ML-r2SCAN+rVV10 gives the (001) surface of La4BiAs2 (space group Cmcm) a work function Φ of 2.86 eV.
ML-DFT-r2SCAN predicts that the ordered Ge$_{0.125}$Sn$_{0.875}$(110) surface (space group P$\bar{4}$3m, #215) has a work function Φ of 4.43 eV.
ML-DFT-r2SCAN gives the Pd$_{14}$FeCr(110) surface (space group P4/mmm, #123) a work function Φ of 4.78 eV.
ML-DFT-r2SCAN gives the (0001) surface of Ta3In5Se11 (space group R-3m) a work function Φ of 4.90 eV.